The (11-20) surface of Gd5Si3O12N (space group P63/m) (from the bulk band edges) was studied in ML-DFT-HSE06, where its ionization potential equals 4.78 eV.

The (10$\bar{1}$1) surface plane of Ba$_3$(LaO$_3$)$_2$ (space group R$\bar{3}$c) (from the bulk band edges) was studied in ML-DFT-r2SCAN, where its ionization potential equals 3.73 eV.

The (010) surface plane of RbBiTe$_2$ (space group Pccn) (from the bulk band edges) was studied in ML-DFT-HSE06, where its ionization potential equals 4.25 eV.

Within ML-DFT-HSE06, the (20$\bar{1}$) surface plane of Mn$_2$O(AsO$_4$)$_2$ (space group C2/m) (from the bulk band edges) is found to have an ionization potential of 9.39 eV.

The (310) surface of LuCu3O3 (space group Im-3) (from the bulk band edges) was studied in ML-DFT-r2SCAN, where its ionization potential equals 4.55 eV.

Within ML-DFT-r2SCAN, the (001) surface plane of LiAlSnS$_4$ (space group Imma) (from the bulk band edges) is found to have an ionization potential of 6.56 eV.

Within ML-r2SCAN+rVV10, the (021) surface plane of Rb$_{10}$Cd$_4$Pb$_6$S$_{15}$ (space group Cmce) (from the bulk band edges) is found to have an ionization potential of 4.01 eV.

The (11$\bar{2}$0) surface plane of BaZnSeS (space group R3m) (from the bulk band edges) was studied in ML-DFT-HSE06, where its ionization potential equals 4.65 eV.

Within ML-DFT-r2SCAN, the (100) surface plane of dizinc pyrophosphate (space group C2/m) (from the bulk band edges) is found to have an ionization potential of 8.02 eV.

Within ML-DFT-HSE06, the (10$\bar{1}$2) surface plane of YCrTeO$_6$ (space group P$\bar{3}$1c) (from the bulk band edges) is found to have an ionization potential of 7.58 eV.

Within ML-DFT-HSE06, the (001) surface plane of CsTl$_2$BS$_3$ (space group P2$_1$/m) (from the bulk band edges) is found to have an ionization potential of 4.41 eV.

The (110) surface plane of barium metagermanate (space group Pm$\bar{3}$m) (from the bulk band edges) was studied in ML-DFT-r2SCAN, where its ionization potential equals 6.50 eV.

The (0001) surface plane of AcAlH$_6$ (space group R$\bar{3}$m) (from the bulk band edges) was studied in ML-DFT-HSE06, where its ionization potential equals 5.51 eV.

Within ML-DFT-HSE06, the (001) surface plane of BaFe$_2$S$_4$ (space group P4/nbm) (from the bulk band edges) is found to have an ionization potential of 5.36 eV.

The (102) surface of AgAlSe2 (space group I-42d) (from the bulk band edges) was studied in ML-DFT-HSE06, where its ionization potential equals 6.43 eV.

The (107) surface plane of Rb$_2$NaNi$_2$F$_7$ (space group I4/mmm) (from the bulk band edges) was studied in ML-r2SCAN+U, where its ionization potential equals 6.83 eV.

Within ML-DFT-r2SCAN, the (001) surface of NdBO3 (space group Pnma) (from the bulk band edges) (remark: 4f levels left out) is found to have an ionization potential of 5.30 eV.

Within ML-DFT-HSE06, the (103) surface plane of Hf$_2$Cd$_3$In$_6$Te$_{22}$ (space group I$\bar{4}$) (from the bulk band edges) is found to have an ionization potential of 5.58 eV.

Within ML-DFT-HSE06, the (110) surface of BaLu2Mn2V2AsO13 (space group Ibca) (from the bulk band edges) is found to have an ionization potential of 5.49 eV.

Within ML-DFT-r2SCAN, the (001) surface plane of potassium lutetium double phosphate (space group P2$_1$/m) (from the bulk band edges) is found to have an ionization potential of 5.09 eV.

The (001) surface of CuCrGe2S6 (space group P21/c) (from the bulk band edges) was studied in ML-DFT-HSE06, where its ionization potential equals 6.46 eV.

The (11-22) surface of SrVTeO6 (space group P-31c) (from the bulk band edges) was studied in ML-DFT-HSE06, where its ionization potential equals 6.78 eV.

Within ML-r2SCAN+rVV10, the (210) surface of NaLiGa2Se4 (space group I-4) (from the bulk band edges) is found to have an ionization potential of 6.00 eV.

Within ML-DFT-r2SCAN, the (110) surface of Al2Mn2O7 (space group C2/m) (from the bulk band edges) is found to have an ionization potential of 7.22 eV.